Estimates from a network trained on simulations (not first-principles results):

| Formula | Space group | Theory | High-frequency dielectric constant ε∞ (r2SCAN) |
|---|---|---|---|
| GeClF | Pna2_1 | ML-r2SCAN | 3.33 |